# Approximate values from a learned model for materials that may not exist

* amorphous Si15P3Se64Te18: ML-r2SCAN (remark: a learned potential made the glass) static dielectric constant ε0 10.4
* Zr3Ta3VGa2 (space group #189): ML-r2SCAN enthalpy of formation -0.24 eV atom⁻¹